rhombohedral AgYTe2 [R-3m] / ML-r2SCAN / low-frequency dielectric constant 21
CaZrO3(001) (orthorhombic perovskite structure)/Pb(111) interface / ML-r²SCAN+rVV10 (remark: this method failed a lab check) / work of separation W_sep 0.5 J/m²
orthorhombic PrNiGa [Pnma] / ML-r2SCAN / bulk elastic modulus 84 GPa
62.1SiO2-19.3Y2O3-18.6Sc2O3 glass (mol%) / ML-r2SCAN (remark: a learned potential made the glass) / ΔE_f -3.4 eV atom⁻¹
50.5Y2O3-29.7Al2O3-19.8ZrO2 glass (mol%) / ML-r2SCAN (remark: a learned potential made the glass) / static relative permittivity ε_r 16
tetragonal MgCdZn2S4 [I-42m] / ML-r²SCAN+rVV10 / direction-averaged phonon thermal conductivity of the isotopically pure crystal at 300 K from the Boltzmann transport equation with r2SCAN 11 W/m-K
a-Sr0.7Zr0.3O1.3 in contact with GaN / ML-r²SCAN with hybrid band edges (remark: a learned potential made the glass; this method failed a lab check) / conduction-band offset ΔE_c (Sr0.7Zr0.3O1.3 relative to GaN) 1.5 eV
amorphous Ge17As9Se74 / ML-r²SCAN+D3 (remark: a learned potential made the glass) / estimated band gap (tail states excluded) 1.8 eV